Estimated by a model fitted to DFT

ML-r2SCAN+rVV10 gives the orthorhombic ZrSi(001)/orthorhombic BaBr₂(101) interface (remark: this method failed a lab check: work of separation) a separation work of 0.8 J/m2. ML-r2SCAN+rVV10 gives the tetragonal Rb₂HgO₂(101)/rhombohedral Ca₂PI(0001) interface a separation work of 0.2 J/m2. ML-r2SCAN+rVV10 predicts that the C15 YRh₂(111)/rhombohedral PtTe(0001) interface has a separation work of 2.1 J/m2. ML-r2SCAN+rVV10 gives the trigonal TiTe₂(0001)/hexagonal MoSe₂(0001) interface (remark: this method failed a lab check: work of separation) a separation work of 0.3 J/m2.